Surrogate-model predictions

## P2_1/c HfO2 (10-1) with an I4/m Ti5Se4 (110) overlayer
estimated r2SCAN+rVV10 results
remark: this method failed a lab check: work of separation
separation work: 1.23 J m-2

## Cmcm YSi(111) on P21/c Pt5Se4(001)
estimated r2SCAN+rVV10 results
separation work: 2.11 J m-2

## Fm-3m Pb(111) on R-3m CuAlO2(01-12)
estimated r2SCAN+rVV10 results
remark: this method failed a lab check: work of separation
separation work: 0.62 J m-2

## P6_3/mmc C (0001) with a Pm-3m ZrIr3 (100) overlayer
estimated r2SCAN+rVV10 results
separation work: 1 J m-2

## P31c Si3N4 (10-10) with a Pm-3m ScPd3 (110) overlayer
estimated r2SCAN+rVV10 results
remark: this method failed a lab check: work of separation
separation work: 3.12 J m-2

## R-3m KSmS2 (10-14) with a Fm-3m Al (110) overlayer
estimated r2SCAN+rVV10 results
remark: this method failed a lab check: work of separation
separation work: 0.82 J m-2

## Cmcm TaB (111) with a P4/mmm Sr2Nb5O9 (001) overlayer
estimated r2SCAN+rVV10 results
separation work: 1.84 J m-2

## Pm-3m YbIn (111) with a P6_3/mmc Re (0001) overlayer
estimated r2SCAN+rVV10 results
separation work: 2.88 J m-2

## P6_3mc CdS (0001)B with a P6_3/mmc WS2 (0001) overlayer
estimated r2SCAN+rVV10 results
separation work: 0.35 J m-2

## I4/m Ti5Se4(110) on Fm-3m HfN(100)
estimated r2SCAN+rVV10 results
separation work: 1.2 J m-2

## R-3m Ti5Al2C3(0001) on Fm-3m DyH2(111)
estimated r2SCAN+rVV10 results
separation work: 2.35 J m-2

## I-42m Cu2HgSiTe4 (103) with an I4/mmm NbGa3 (001) overlayer
estimated r2SCAN+rVV10 results
remark: this method failed a lab check: work of separation
separation work: 1.54 J m-2

## Fm-3m CaSe (100) with a P6_3/mmc PtSn (10-11) overlayer
estimated r2SCAN+rVV10 results
remark: this method failed a lab check: work of separation
separation work: 1.2 J m-2

## R-3m NaLuS2 (10-14) with a F-43m InP (110) overlayer
estimated r2SCAN+rVV10 results
separation work: 0.6 J m-2

## R-3m Sb (0001) with an Im-3m Cs (110) overlayer
estimated r2SCAN+rVV10 results
separation work: 0.54 J m-2

## P6_3mc CdS (0001)A with a Pm-3m TiTc (111) overlayer
estimated r2SCAN+rVV10 results
remark: this method failed a lab check: work of separation
separation work: 3.04 J m-2